Machine-learning estimates, not calculations

HfO2 (Pca21), F on O's site next to interstitial Li / ML-HSE06 (remark: shallow levels aren't counted) / location of ε(+2/0) above the valence band edge 5.13 eV
HfZrO4 (Pc), 1NN complex of Se substituting for O with Sb on the Zr sublattice, an ordered alloy / surrogate HSE06 (remark: shallow levels aren't counted) / transition level above valence band (+3/+1) 1.53 eV
4H-SiC, H_i defect in the first coordination shell of a single Sn atom replacing Si / ML-predicted HSE06 (remark: shallow levels aren't counted) / +1/-1 ionization level above the VBM 1.81 eV